Surrogate-model predictions

crystal  space group  system  method  remark  result
Hf0.5Zr0.5O2 in hafnia's polar orthorhombic form, with Hf and Zr in alternate (001) planes  -  Hf on the O sublattice immediately neighbouring Ca at a site normally held by Zr  ML-estimated HSE06  -  binding energy when E_F lies at the conduction band's bottom -0.24 eV
beta-Ga2O3  -  nearest-neighbor pair of a sodium interstitial and substitutional zinc on the gallium sublattice  estimated HSE06  -  binding energy with the Fermi level at the host's own trapped hole's level -0.04 eV
polar orthorhombic HfO2  -  interstitial Ti atom with charge +1  estimated HSE06  -  long-range migration barrier 2.79 eV
monoclinic ZrO2  P21/c  Zr on the O sublattice immediately neighbouring La occupying one Zr site  ML-estimated HSE06  -  binding energy (Fermi level at mid-gap) 1.51 eV
α-quartz SiO2  P3221  Al at a Si site paired with a Sc atom occupying a Si site  ML-HSE06  shallow levels aren't counted  transition level above valence band (0/-1) 1.42 eV
β-Si3N4  -  nearest-neighbor pair of a V_Si vacancy and Sc replacing a Si atom  ML-predicted HSE06  shallow levels aren't counted  ε(-1/-2) referenced to the valence band edge 1.88 eV
alpha-Al2O3  R-3c  Ni at an Al site beside Lu on the Al site  ML-HSE06  -  defect-pair binding energy for Lu_Al(0) + Ni_Al(-2) → Lu_Al–Ni_Al(-2) 0.33 eV
SiC  F-43m  +3 state of P_i, 3C  estimated r2SCAN  -  long-range migration barrier 2.63 eV
zinc-blende InP  F-43m  single In interstitial immediately neighbouring S at a site normally held by P  ML-HSE06  shallow levels aren't counted  +1/0 ionization level above the VBM 1.26 eV
InGaZnO4  P2/m  Mn at an interstitial site and a single Si atom replacing In on neighbouring sites, an ordered alloy  ML-predicted HSE06  shallow levels aren't counted  energy of the +2/+1 transition below the conduction band bottom 0.52 eV
silicon  -  Fe_i defect paired with C at an interstitial site at nearest-neighbour distance  ML-HSE06  shallow levels aren't counted  distance of the 0/-1 level below the conduction band 0.1 eV
ZnO  -  +3 state of interstitial Ni, wurtzite  ML-r2SCAN  -  energy barrier for diffusion (excluding formation) 0.91 eV